Values estimated by a neural network for known or invented materials.

Zr3Co4W2O18 (#75) by ML-DFT-r2SCAN => predicted E_gap 0.89 eV